Estimates, from a fitted model

Each compound, then its ML-estimated shear modulus [GPa]
Hf3GeC2 [P63/mmc] is 126
LuCrSi is 61
C₂Pd [No. 191] is 59
Al2Fe3Te3O12 is 42.9
AgGeY [No. 189] is 55
Cl₃In is 7.8
Fe₀.₉₉Ni₀.₀₁ is 79
DyRuSe is 45.7
AsGa₆ is 33.3
CoH₂O₅Se is 23.9
Al₂O₇Sm₂Zn is 92
Mn₂.₄₃Fe₀.₄₇Ca₀.₁₂Al₁.₉₀₀₈Ga₀.₀₇₉₂Si₃O₁₂ is 96
Co2SiSe4 is 33.5
AlC₃Hf₄ is 136
GdP₆ is 35.0
AlCr₂Se is 43.7
CuFeRu is 79
BaLiO₈Se₂ is 22.2
BaZrS₁.₁Se₁.₉ is 30.0
MgCdSi2AsP5 is 37.4
Fe₀.₉Ni₀.₁ is 68
CdO₅PSc is 52
Y₀.₉₅Sc₀.₀₅S [No. 225] is 49.5
Ba₀.₇₃Zn₀.₂₇O is 35.5